Machine-learning estimates for materials that may not exist (not first-principles results)

compound  space group  theory  remark  result
CaMgNH(012) surface  Pmmn  ML-r2SCAN  -  surface energy γ 0.9 J m⁻²
F-43m AlP(110) on P3121 AlPO4(0001)  -  ML-r2SCAN+rVV10 with HSE06 band edges  -  valence band offset ΔE_v (positive if lower in AlPO₄) 3.1 eV
MgWGe2  Cmmm  ML-r2SCAN  -  formation energy from the elements 0.1 eV atom⁻¹
single-layer lead iodide supported on palladium ditelluride  -  ML-r2SCAN+rVV10 with HSE06 band edges  this method failed a lab check  E_c − E_F at the interface 0.5 eV